Output of a DFT surrogate for materials that may not exist (not simulated directly):

Calculations on amorphous La47Se33Al20 oxide with an ML model of a learned potential yield a density of 4.9 g/cm³.

With an ML model of a learned potential, we obtain for non-crystalline S₀.₈Ge₀.₁Si₀.₁ a density of 2.0 g/cm³.

With an ML model of a learned potential, we obtain for amorphous As21Ge30Ga7Se42 a density of 4.6 g/cm³.

With an ML model of a learned potential, we obtain for non-crystalline Ta₀.₅Si₀.₃₇Al₀.₁₃OxNy (N/(N+O) = 0.16) a density of 5.0 g/cm³.

With an ML model of a learned potential, we obtain for amorphous Si53La29Y18 oxide a density of 4.2 g/cm³.

Calculations on non-crystalline Si₀.₅₅Y₀.₃₆Ti₀.₀₉OxNy (N/(N+O) = 0.15) with an ML model of a learned potential yield a density of 3.6 g/cm³.

Calculations on non-crystalline Si₀.₄₄Sr₀.₃₃Al₀.₁₃Ti₀.₁O₁.₆₀₅ with an ML model of a learned potential yield a density of 3.3 g/cm³.

Calculations on amorphous Mg55As30Y15 oxynitride with 12% N with an ML model of a learned potential yield a density of 3.8 g/cm³.

With an ML model of a learned potential, we obtain for amorphous Si87Ta9Nd4 oxide a density of 2.8 g/cm³.

Calculations on non-crystalline Al₀.₄₈Si₀.₄₄Y₀.₀₈O₁.₇₂ with an ML model of a learned potential yield a density of 2.7 g/cm³.

With an ML model of a learned potential, we obtain for amorphous Si46Cr28La26 oxide a density of 3.8 g/cm³.

With an ML model of a learned potential, we obtain for amorphous Si62Y21Al17 oxide a density of 2.9 g/cm³.

With an ML model of a learned potential, we obtain for amorphous Ge33Se67 a density of 3.9 g/cm³.

With an ML model of a learned potential, we obtain for amorphous Si46Ca35Sr19 oxide a density of 3.3 g/cm³.

With an ML model of a learned potential, we obtain for non-crystalline Sb₁₇Se₂₅Si₄Te₅₄ a density of 5.4 g/cm³.

With an ML model of a learned potential, we obtain for non-crystalline Si₀.₆₆Al₀.₃₄O₁.₈₃ a density of 2.3 g/cm³.

With an ML model of a learned potential, we obtain for amorphous S83Ti17 oxynitride with 30% N a density of 3.2 g/cm³.

With an ML model of a learned potential, we obtain for amorphous Si73La18Fe9 oxide a density of 3.1 g/cm³.

With an ML model of a learned potential, we obtain for amorphous La35Ta34Al31 oxide a density of 6.1 g/cm³.

With an ML model of a learned potential, we obtain for non-crystalline Si₀.₆₃Y₀.₂₈Sr₀.₀₉OxNy (N/(N+O) = 0.05) a density of 3.4 g/cm³.

With an ML model of a learned potential, we obtain for non-crystalline Ga₅₅S₄₅ a density of 3.8 g/cm³.

Calculations on non-crystalline La₀.₆₃Si₀.₃₁Ta₀.₀₆O₁.₇₁₅ with an ML model of a learned potential yield a density of 5.4 g/cm³.

Calculations on non-crystalline Si₃₃Te₆₇ with an ML model of a learned potential yield a density of 4.2 g/cm³.

Calculations on non-crystalline Si₀.₆₇Al₀.₂₄Y₀.₀₉OxNy (N/(N+O) = 0.25) with an ML model of a learned potential yield a density of 2.9 g/cm³.

With an ML model of a learned potential, we obtain for non-crystalline Ga₂₂Sb₂₁Se₅₇ a density of 5.0 g/cm³.

With an ML model of a learned potential, we obtain for non-crystalline Si₀.₉₇Sr₀.₀₃O₁.₉₇ a density of 2.3 g/cm³.

Calculations on non-crystalline Ga₃₈Ge₂₁Se₃Te₃₈ with an ML model of a learned potential yield a density of 5.1 g/cm³.

With an ML model of a learned potential, we obtain for non-crystalline Ge₆₂Sb₄Se₁₆Si₁₈ a density of 4.6 g/cm³.

With an ML model of a learned potential, we obtain for non-crystalline Al₀.₅₆Si₀.₂₆La₀.₁₈O₁.₆₃ a density of 3.5 g/cm³.

Calculations on non-crystalline Ta₀.₇Si₀.₃O₂.₃₅ with an ML model of a learned potential yield a density of 5.3 g/cm³.

Calculations on non-crystalline Sc₀.₉La₀.₁O₁.₅ with an ML model of a learned potential yield a density of 4.2 g/cm³.

With an ML model of a learned potential, we obtain for non-crystalline Se₂₅Si₂₀Te₅₅ a density of 4.4 g/cm³.